Rh(111)/monolayer MoSSe (Se side down)
functional: ML-r²SCAN+rVV10
unrelaxed work of separation: 1.40 J/m²

Rh3Ta (211) surface (Pm-3m)
functional: ML-r²SCAN
work function: 4.45 eV

VCuRb2O4 (Cmc21), Va_O migration, ion charge: -2, path: the easiest
functional: ML-HSE06 on a learned potential's paths
migration barrier: 0.62 eV

Sc2Si2O7 (Fd-3m), C_O defect
functional: an ML model of the study of a defect (r²SCAN, against HSE06's band edges)
remark: further charges may be stable
defect's formation energy in mid-gap, under the growth that favours it: 4.15 eV